Wherever a method is named below, the value is a machine-learned estimate of what it would give, not a calculation or measurement. Some random noise has been added.

What does surrogate hybrid DFT (HSE06) give for the binding energy of the complex (neutral pair from neutral constituents, positive if bound) of the Te-N pair (Te$_{O}$–N$_{i}$) in IGZO (P2/m, no. 10, an ordered alloy)? about 0.3 eV.
Property: binding energy (positive if they attract) (between neutral defects); system: the Co-N pair (Co_i–N_i) in HfZrO4 (Pc, an ordered alloy); surrogate hybrid DFT (HSE06) value: about 4.29 eV.
For reference, the surrogate hybrid DFT (HSE06) pairing energy (energy cost of separating the pair) for neutral pair from neutral constituents for an Al–Zr defect pair (Al_In–Zr_i) in indium gallium zinc oxide (P2/m, chemically ordered alloy) is about 1.8 eV.
As for a nearest-neighbor Ru<sub>Zn</sub>–Cr<sub>Zn</sub> pair in cubic ZnS, the E<sub>bind</sub> (neutral defects, > 0 is attractive) with surrogate hybrid DFT (HSE06) comes out at 1.07 eV.
According to surrogate hybrid DFT (HSE06), the pair binding energy (neutral pair from neutral constituents, energy cost of separating the pair) for the Cl interstitial paired with the Zr interstitial in monoclinic gallium(III) oxide equals 3.3 eV.
In this work, the binding energy E_b for neutral defects (energy cost of separating the pair) for the Al vacancy paired with a B substitutional on Al in corundum (alumina) at the surrogate hybrid DFT (HSE06) level is 1.2 eV.
The surrogate hybrid DFT (HSE06) complex binding energy for neutral pair from neutral constituents (energy cost of separating the pair) for interstitial Cu next to interstitial Ti in 3C-SiC (F-43m) is 0.8 eV.
The surrogate hybrid DFT (HSE06) value of the binding energy (positive if they attract) (between neutral defects) for a Cu interstitial complexed with a Mo interstitial in sinoite (Si2N2O) is 0.8 eV.
According to surrogate hybrid DFT (HSE06), the association energy for neutral pair from neutral constituents (isolated defects minus complex) for a Ta(i)-P(B) pair in zinc-blende boron nitride equals about 0.24 eV.
The surrogate hybrid DFT (HSE06) value of the Eb for neutral defects (positive if bound) for interstitial N next to interstitial Nb in zinc-blende ZnSe (F-43m) is 4.7 eV.
The surrogate hybrid DFT (HSE06) binding energy (positive if they attract) (between neutral defects) for H on O's site next to Nb on Al's site in theta-Al2O3 (C2/m) is about 1.6 eV.
The complex binding energy for neutral pair from neutral constituents (positive if bound) obtained with surrogate hybrid DFT (HSE06) for the complex formed by an Al interstitial and a Mo interstitial in c-BN is 2.4 eV.
The predicted binding energy (positive if they attract) (between neutral defects) for Hf incorporated on the Sn sublattice complexed with Mo incorporated on the Sn sublattice (HfSn–MoSn) in rutile SnO2, using surrogate hybrid DFT (HSE06), is 0.2 eV.
Within surrogate hybrid DFT (HSE06), the association energy (energy released on pairing, with all species neutral) for monolayer WS2 with an added W atom on top of the layer sitting right next to one Sn atom in place of a host W atom comes to 5.3 eV.
As for the Hf adatom next to one Te atom in place of a host S atom in monolayer WS2, the defect-pair binding energy (all species neutral, positive for attraction) with surrogate hybrid DFT (HSE06) comes out at about -0.84 eV.
The E_b for neutral pair from neutral constituents (> 0 is attractive) that surrogate hybrid DFT (HSE06) assigns to an O monovacancy next to Sb incorporated on the O sublattice (VO–SbO) in rutile (TiO2) is 1.9 eV.
According to surrogate hybrid DFT (HSE06), the binding energy E_b for neutral pair from neutral constituents (> 0 is attractive) for antimony substituting for zinc adjacent to an interstitial lithium atom in cubic ZnTe equals about 0.7 eV.
For the E$_{bind}$ (neutral pair from neutral constituents, positive if bound) of Se on S's site next to Si on Mo's site in 2H-MoS2 (P63/mmc), surrogate hybrid DFT (HSE06) yields -0.19 eV.
